Estimates, from a fitted model

compound | ML-estimated energy gap [eV]
SrGa₂GeSe₆ | 2.31
LaAlCd3P4 | 1.10
Ba₂MgTeS₆ | 2.25
K₄.₈₅Na₀.₁₅Te₃ (#87) | 1.36
Sb₂S₂.₉₃Se₀.₀₇ | 1.65
ErAs₂InO₈ | 4.32
K2La2Sn3O10 | 3.89
SiClO | 5.97
RbCd4In5S12 | 2.34
ErNbO₄ | 4.95
Cl₄PtRb₂ | 2.16
CsNbSe₂S₇ | 1.77
CaBNO4 | 3.87
Li₃P₀.₀₄Sb₀.₉₆ | 1.50
NaCeAl4S8 (Fddd) | 2.72
Sn₀.₃Te₀.₃₅Pb₀.₆₅Se₀.₇ | 0.13
Na₃Li₆TlSb₄ | 0.76
Rb2AgBr2I | 3.35
Ag₂ZnSiSe₄ | 2.36
CoMg₂O₃ | 3.51
Ge₅H₈F₄ | 5.06
TeAsN | 1.17
CaLi3N3Zr | 2.66
Zn₀.₉₈Mo₀.₀₂S | 3.52
K₂B₄GeS₉ | 3.11
Cu₆Si₄Te₉ | 1.13
MnSi0.8Ge0.2P2 | 1.33
CaSi₂B₁.₉₂Sc₀.₀₈O₈ | 7.47
Ga₁.₃₉Na₀.₆₁Se₂.₀₁ | 2.42
Y2Mo0.85Te0.15O6 | 3.10
TmS₄P | 3.00
Ca₆Ba₄Zr₃Zn₂O₁₈ | 4.77